{"formula": "monoclinic PbCu2GaU4O16", "sg": "C2/c, monoclinic", "xc": "ML-r²SCAN", "conduction-band effective mass [mₑ]": 22.4}